Neural-network predictions for real and hypothetical materials (not calculations).

Q: What does ML-DFT-r2SCAN give for the interchange of one Se atom and one Y atom in YSe (Fm-3m) (charge: 0)?
A: The antisite pair formation energy (nearby sites) is 8.35 eV.

Q: What does ML-DFT-r2SCAN give for Pa₄SmNd₃O₁₆ (P-4m2)?
A: The compression modulus is 195 GPa.

Task: estimate the ML-r2SCAN+rVV10 result for InPbIO₆ (211) (P1).
Answer: surface energy γ 0.84 J/m²

Q: What does ML-DFT-HSE06 give for Be₂BO₃I (R-3c)?
A: The estimated Eg is 5.09 eV.

Task: estimate the ML-evGW0 result for HfCuNaSe₃ (Pnma).
Answer: estimated Eg 1.32 eV

Task: estimate the ML-DFT-HSE06 result for InKP₂O₇ (P2₁/c).
Answer: estimated Eg 6.09 eV

Q: What does ML-r2SCAN+rVV10 give for CS2NF5 (Fmmm)?
A: The estimated Eg is 3.16 eV.

Q: What does ML-DFT-r2SCAN give for Co₆LaAs₄ (P-6m2)?
A: The estimated Eg is 0.00 eV.

Q: What does ML-HSE06 + SOC give for SiGe (Ge fraction 0.90625)/Al₀.₃₁₂₅Ga₀.₆₈₇₅As₀.₈₁₂₅Sb₀.₁₈₇₅ grown on GaAs(110) (remark: this method failed a lab check)?
A: The band offset VBM(Si₀.₀₉₃₇₅Ge₀.₉₀₆₂₅) − VBM(Al₀.₃₁₂₅Ga₀.₆₈₇₅As₀.₈₁₂₅Sb₀.₁₈₇₅) is 0.41 eV.

Task: estimate the ML-DFT-PBEsol result for Re₂MoC (021) (Cmcm).
Answer: surface energy γ 3.33 J/m²

Q: What does ML-DFT-r2SCAN give for Sn₂NaTlCl₆ (R3)?
A: The high-frequency dielectric constant is 3.61.

Task: estimate the ML-HSE06, on the structure from r2SCAN+U result for U₂BaO₇ (I4/mmm).
Answer: high-frequency dielectric constant 4.17

Q: What does ML-DFT-r2SCAN give for BeHgF₄ (001) (Pnma) (from the bulk band edges)?
A: The ionisation energy is 8.89 eV.

Q: What does ML-r2SCAN+rVV10 give for K₂C₂O₄ (110) (P4₃32)?
A: The surface energy γ is 0.36 J/m².

Task: estimate the ML-DFT-r2SCAN result for Ga₃Mo₄Lu₂C₃ (130) (Cmcm).
Answer: workfunction 4.06 eV

Q: What does ML-r2SCAN+rVV10 with HSE06 band edges give for the ML tin monoxide/vanadium disulfide interface (remark: this method failed a lab check)?
A: The φBn is 2.99 eV.

Task: estimate the ML-RPBE result for the (010) surface of Hf2Rh3Ir3 (Pmmm).
Answer: RPBE-calculated adsorption energy E_ads for CO -2.05 eV

Q: What does an ML model of a dielectric-dependent hybrid + SOC give for YGa0.75Lu0.25O3/Sr0.5Ca0.5SnO3 on NdScO3(001) (remark: this method failed a lab check)?
A: The band offset CBM(Sr₀.₅Ca₀.₅SnO₃) − CBM(YGa₀.₇₅Lu₀.₂₅O₃) is -2.15 eV.

Task: estimate the ML-HSE06 + SOC result for Zn₀.₁₈₇₅Cd₀.₀₆₂₅Mg₀.₇₅Te/In₀.₅Al₀.₂₅Ga₀.₂₅Sb grown on InSb(001) (remark: this method failed a lab check).
Answer: band offset CBM(In₀.₅Al₀.₂₅Ga₀.₂₅Sb) − CBM(Zn₀.₁₈₇₅Cd₀.₀₆₂₅Mg₀.₇₅Te) -0.90 eV

Q: What does ML-DFT-r2SCAN give for PdZnY₂O₆ (P2₁/c)?
A: The electron band mass is 2.13 m_0.

Q: What does ML-DFT-r2SCAN give for AlHfN₂ (P4/mmm)?
A: The compression modulus is 253 GPa.

Q: What does ML-DFT-r2SCAN give for Nb3Al on amorphous SiO2 (remark: a learned potential made the glass)?
A: The unrelaxed work of separation is 1.45 J/m².

Task: estimate the ML-r2SCAN with HSE06 band edges result for diamond(100) with a Lu₅Si₃ overlayer (remark: this method failed a lab check).
Answer: φBn 4.20 eV

Q: What does ML-DFT-r2SCAN give for RuSr₃O₅ (P4/ncc)?
A: The ΔEf is -2.44 eV per atom.